Within ML-r2SCAN+rVV10 with HSE06 band edges, a missing Br atom in SmPtGeBr7 in Cmc21, no. 36 (remark: further charges may be stable; 4f levels left out) is found to have a transition level above valence band (0/-1) of 1.5 eV. Cu12GeSb3 in P4/mmm, no. 123 was studied in ML-r2SCAN, where its plasma frequency equals 6.4 eV. the V2C/Si (100) contact, with segregated Sb was studied in ML-r2SCAN, where its interface energy equals 1.5 J/m². Na2PtBr4 in I4/mmm, no. 139 was studied in ML-r2SCAN+rVV10, where its hole mass equals 3 m_e. Sc5Si2S3 in Pmmn, no. 59 was studied in ML-r2SCAN, where its predicted band gap equals 0.0 eV. Within ML-r2SCAN, InSn2Se4 in R-3m, no. 166 is found to have a plasma frequency of 2.8 eV. Within ML-r2SCAN, La3Y9Zn12Ag8 in P-43m, no. 215 is found to have a bulk modulus of 69 GPa. K5Li4GaO6 in P-1, no. 2 was studied in ML-r2SCAN (remark: without LO-TO splitting), where its top optical phonon equals 674 cm⁻¹. Within ML-HSE06, the Sr self-interstitial in SrCaSn in Pnma, no. 62 (remark: further charges may be stable) is found to have a transition level above valence band (+1/0) of 0.7 eV. Within an ML model of a learned potential, glassy Mg0.66Al0.26Si0.08Ox is found to have a density of 2.9 g/cm³. Within ML-r2SCAN+rVV10, the 1L-SnSe2/Mo (111) interface is found to have a unrelaxed work of separation of 6.5 J/m². Within ML-HSE06 + SOC, the InGaAs (In fraction 0.375)–CdMgS (Cd fraction 0.1875) heterointerface, (001) orientation, at the in-plane lattice constant of InP (remark: this method failed a lab check) is found to have a hole barrier from the first layer into the second of 2.1 eV. Within ML-r2SCAN with HSE06 band edges, the Ge self-interstitial in GeWO4 in Cmmm, no. 65 (in the growth limit that most favours this defect) (remark: further charges may be stable) is found to have a formation energy with Fermi level in mid gap of 3.7 eV. PaB3PbO8 in P-1, no. 2 was studied in ML-HSE06, where its electronic permittivity equals 3.5. A missing In atom in Mg4Sc5In3S16 in P2, no. 3 (in the growth limit that most favours this defect) was studied in ML-r2SCAN+rVV10 with HSE06 band edges (remark: further charges may be stable), where its formation energy with Fermi level in mid gap equals 2.2 eV. Within ML-r2SCAN+rVV10 with HSE06 band edges, a Tb substitutional on Pb in lead selenide (PbSe) in Fm-3m, no. 225 (remark: further charges may be stable; 4f levels left out) is found to have a transition level above valence band (+1/0) of 0.7 eV. TaMo2Pt4Rh2 in Fm-3m, no. 225 was studied in ML-r2SCAN, quasi-harmonic to first order, where its mean linear thermal expansion at 300 K by r2SCAN equals 8 10⁻⁶/K. an a-Si0.9Nd0.1N1.3/4H-SiC gate stack was studied in ML-r2SCAN with hybrid band edges (remark: a learned potential made the glass; this method failed a lab check; 4f levels left out), where its electron barrier equals 1.2 eV. Tb2NiSe4 in P21/c, no. 14 was studied in ML-HSE06 (remark: 4f levels left out), where its predicted band gap equals 1.4 eV. Within ML-r2SCAN with HSE06 band edges, Ca on the Bi site in calcium bismuth tantalate (CaBi2Ta2O9) in C2/m, no. 12 (remark: further charges may be stable) is found to have a transition level above valence band (0/-1) of 0.7 eV. Cs2TiGeO5 in Cmc21 was studied in ML-r2SCAN, where its mean electron mass equals 4 electron masses. ZnSiCO in R3m, no. 160 was studied in ML-HSE06, where its predicted band gap equals 3.1 eV. The (21-30) surface plane of Na2Ga2S3O in P63cm, no. 185 (from the bulk band edges) was studied in ML-HSE06, where its ionization potential equals 6.4 eV. Within ML-r2SCAN+rVV10, the (01-12) surface plane of Rb4CaI6 in R-3c, no. 167 is found to have an ionization potential of 5.5 eV.